Estimates, from a fitted model

For each compound: ML-estimated thermal conductivity [W/(m K)]; ML-estimated formation enthalpy [eV/atom]; ML-estimated Debye characteristic temperature [K]
Te0.66Se0.34 | 1.55 -0.03 156
Tm6BiFeO12 | 2.02 -3.29 377
Na3Ni2Sb3Te8 | 0.64 -0.42 163
Ba4Gd2GeO5 | 0.95 -2.69 271
Nd2Ge1.3Sn0.7O7 | 2.06 -2.90 457
RbGdSiS4 | 1.13 -1.67 228
CdCuSe2 | 3.31 -0.41 198
Ga5AgSn2Se7S4 | 1.02 -0.65 221
PbTiSe3 | 0.62 -0.92 175
Pb0.7Ge0.3S | 0.60 -0.47 192
Pr3InO6 | 2.81 -3.27 365
Ca0.9Sr0.1F2 | 5.2 -4.24 483
In2P2S7 | 1.78 -0.53 201
Sr0.7HfNi0.3O3 | 2.59 -3.38 460
LiSe | 1.60 -1.04 262
Cs2Sc6Re3 | 6.2 -0.14 175
B0.98Ge0.02 | 47.0 -0.07 1277
YbErLuSi4BiO14 | 3.14 -3.23 450
Sb2SIF3 | 0.69 -1.49 162
HfN0.9O0.1F | 4.51 -2.93 399
Er2Si2S7 | 1.73 -1.51 286
AgTe2NbO7 (space group Cmc21, no. 36) | 1.15 -1.55 316
CaAl6 | 47.3 -0.16 439
NaTaIn2N4 | 6.9 -0.54 403